Task: estimate the ML-r²SCAN+U result for trigonal SnMnAlO₆ in P3̄1c, trigonal.
Answer: widest phonon gap 36 cm-1